Calculated results with some random noise added

approximate HSE06 run on alpha-quartz SiO2 (space group P3221), boron replacing a silicon atom paired with interstitial copper (remark: the host may rearrange around B_Si–Cu_i(-2)) finished: ε(0/-2) − E_V = 6.09 eV
approximate HSE06 run on monoclinic HfO2, Nb_Hf-Sr_Hf pair (remark: the host may rearrange around Nb_Hf–Sr_Hf(+1)) finished: position of the +1/-1 level above the VBM = 1 eV
approximate HSE06 run on 4H-SiC, Ti_Si substitutional defect and a single C vacancy side by side finished: 0/-1 level, VBM-referenced = 1.84 eV
approximate HSE06 run on HfZrO4 (space group Pc), La_Zr-V_O complex, an ordered alloy finished: E(+2/+1) − E_VBM = 0.01 eV